Neural-network predictions for known or invented materials (not calculations):

formula & space group & theory & remark & highest phonon wavenumber at q = 0 (without LO–TO splitting) [cm-1] \\
\hline
Zn$_{8}$FeCo$_{7}$Te$_{8}$ & P$\bar{1}$, triclinic & ML-r2SCAN & without LO-TO splitting & 262 \\
NaLi$_{6}$IrO$_{6}$ & C2, monoclinic & ML-HSE06 & without LO-TO splitting & 723 \\
Ga$_{3}$Co$_{10}$Ir$_{5}$Pt$_{2}$ & Fm$\bar{3}$m, cubic & ML-r2SCAN & without LO-TO splitting & 267 \\
SrCa$_{2}$As$_{2}$ & P$\bar{3}$m1, trigonal & ML-r2SCAN & without LO-TO splitting & 211 \\
In$_{3}$As$_{2}$P & P3m1, trigonal & ML-r2SCAN+rVV10 & without LO-TO splitting & 308 \\
BiZnO2Cl & P4mm & ML-r2SCAN & without LO-TO splitting & 530 \\
SnMoO$_{4}$ & I4$_{1}$md, tetragonal & ML-r2SCAN+U & without LO-TO splitting & 749 \\
Ba3Sr3Sc4Mo2O18 & P21/c & ML-r2SCAN & without LO-TO splitting & 826 \\